Calculated results with some random noise added

- ZnTe, interstitial K atoms [+1], zinc-blende: approximate HSE06 (remark: The lowest form's or the saddle's largest moves, in the smaller cell and then in HSE06, add up to over 0.8 Å, so HSE06's value is less sure) diffusion barrier (in all three dimensions) 1.13 eV
- silicon, interstitial B atoms [+1]: approximate r2SCAN long-range migration barrier (in all three dimensions) 1.03 eV